Surrogate-model predictions

According to surrogate HSE06, a defect pair of Cl replacing O and C replacing Zr in monoclinic zirconia [P21/c] has a binding energy of the complex (> 0 is attractive) for C_Zr⁻⁴ + Cl_O⁰ → (C_Zr-Cl_O)⁻⁴ of 2.6 eV.

At the estimated HSE06 level, a defect pair of a Li interstitial defect and Nb replacing Hf in m-hafnium oxide shows a binding energy of the complex (> 0 is attractive) for neutral pair from neutral constituents of 1.45 eV.

According to surrogate HSE06, a defect pair of Hf replacing Al and As replacing Al in aluminum nitride has a binding energy of the complex (> 0 is attractive) for As_Al⁻² + Hf_Al⁰ → (As_Al-Hf_Al)⁻² of 1.58 eV.

At the surrogate HSE06 level, a defect pair of an O vacancy and W replacing Si in hafnon (hafnium silicate) shows a binding energy of the complex (> 0 is attractive) for W_Si⁺² + V_O⁰ → (W_Si-V_O)⁺² of 1.93 eV.

At the ML-predicted HSE06 level, a defect pair of Ta replacing Ga and Be replacing Ga in beta-gallium oxide shows a binding energy of the complex (> 0 is attractive) for Be_Ga⁻¹ + Ta_Ga⁺¹ → (Be_Ga-Ta_Ga)⁰ of 0.59 eV.

According to estimated HSE06, a defect pair of a Zn substitutional and an Al substitutional in silicon has a binding energy of the complex (> 0 is attractive) for Al_Si⁻¹ + Zn_Si⁰ → (Al_Si-Zn_Si)⁻¹ of 0.89 eV.

According to estimated HSE06, a defect pair of interstitial O and an Al vacancy in alpha-alumina has a binding energy of the complex (> 0 is attractive) for V_Al⁺¹ + O_i⁺¹ → (V_Al-O_i)⁺² of 2.2 eV.

At the ML-predicted HSE06 level, Zn on Ge's site next to interstitial O in diamond-cubic Ge [Fd-3m] shows a binding energy of the complex (> 0 is attractive) for neutral pair from neutral constituents of 0.21 eV.

At the ML-estimated HSE06 level, a defect pair of a N interstitial defect and P replacing Ge in zinc-blende GeSi [F-43m] (ordered alloy) shows a binding energy of the complex (> 0 is attractive) for P_Ge⁺¹ + N_i⁻¹ → (P_Ge-N_i)⁰ of 0.89 eV.

At the ML-estimated HSE06 level, a defect pair of a Si-on-N antisite and Na replacing Si in beta-silicon nitride [P63/m] shows a binding energy of the complex (> 0 is attractive) for neutral pair from neutral constituents of 7.78 eV.

According to ML-estimated HSE06, a defect pair of a S vacancy and Be replacing Mo in 2H-molybdenum disulfide [P63/mmc] has a binding energy of the complex (> 0 is attractive) for Be_Mo⁻² + V_S⁰ → (Be_Mo-V_S)⁻² of 0.91 eV.

At the ML-predicted HSE06 level, a defect pair of Ga replacing Zr and As replacing O in HZO [Pc] (ordered alloy) shows a binding energy of the complex (> 0 is attractive) for neutral pair from neutral constituents of 2.99 eV.

According to ML-predicted HSE06, a defect pair of Mn replacing Zn and Hf replacing Zn in zinc oxide has a binding energy of the complex (> 0 is attractive) for Hf_Zn⁺² + Mn_Zn⁰ → (Hf_Zn-Mn_Zn)⁺² of 0.2 eV.

According to ML-estimated HSE06, a defect pair of S replacing C and P replacing Si in β-silicon carbide has a binding energy of the complex (> 0 is attractive) for P_Si⁺¹ + S_C⁺² + 2 e⁻ → (P_Si-S_C)⁺¹ of -0.18 eV.

According to estimated HSE06, a defect pair of a Li interstitial defect and Ge replacing Si in low quartz (silica) has a binding energy of the complex (> 0 is attractive) for neutral pair from neutral constituents of 1.8 eV.

According to surrogate HSE06, a defect pair of W replacing Ga and Na replacing Ga in IGZO [P2/m] (ordered alloy) has a binding energy of the complex (> 0 is attractive) for neutral pair from neutral constituents of 5.43 eV.